Predictions of a model fitted to DFT for known or invented materials (not first-principles results)

With ML-r2SCAN+rVV10, we obtain for the Bi–Ba exchange defect in Bi8Ba6Te9O9 (C2/m) (charge: 0) an antisite pair formation energy (nearby sites) of 0.71 eV.

With ML-r2SCAN+rVV10, we obtain for Er and Br on each other's sites in Na3ErBr6 (P21/c) (charge: 0) an antisite pair formation energy (nearby sites) of 5.68 eV.

Calculations on the Ti–Ru exchange defect in Ru7Ti (P-6m2) (charge: 0) with ML-r2SCAN meta-GGA yield an antisite pair formation energy (nearby sites) of -0.15 eV.

With ML-r2SCAN meta-GGA, we obtain for the Ni–Co exchange defect in Ni3Co4MgLi3 (P6_3/m) (charge: 0) an antisite pair formation energy (nearby sites) of -0.14 eV.

With ML-r2SCAN meta-GGA, we obtain for the Hf–Pd exchange defect in Pd2Hf (Fm-3m) (charge: 0) an antisite pair formation energy (nearby sites) of 2.05 eV.

Calculations on the Ni–Ta exchange defect in Ni2TaTe2 (Pnma) (charge: 0) with ML-r2SCAN+rVV10 yield an antisite pair formation energy (nearby sites) of 2.84 eV.

With ML-r2SCAN meta-GGA, we obtain for the Ga–Mg exchange defect in Al2Ga9Mg (P4/mmm) (charge: 0) an antisite pair formation energy (nearby sites) of -0.02 eV.

Calculations on the O–Se exchange defect in Rb2HgB9MoSe10O (P-6m2) (charge: 0) with ML-r2SCAN+rVV10 yield an antisite pair formation energy (nearby sites) of 1.35 eV.

Calculations on the B–Co exchange defect in CoCr2B2 (Cmmm) (charge: 0) with ML-r2SCAN meta-GGA yield an antisite pair formation energy (nearby sites) of 3.39 eV.

Calculations on the Ga–B exchange defect in BGa3As4 (P-43m) (charge: 0) with ML-r2SCAN+rVV10 yield an antisite pair formation energy (nearby sites) of -0.03 eV.

With ML-r2SCAN meta-GGA, we obtain for the Ga–Sn exchange defect in SnGa5Sr5 (P-6m2) (charge: 0) an antisite pair formation energy (nearby sites) of 1.03 eV.

With ML-r2SCAN meta-GGA, we obtain for Ag and Mg on each other's sites in AgMg2AlSe4 (I-42m) (charge: 0) an antisite pair formation energy (nearby sites) of 0.49 eV.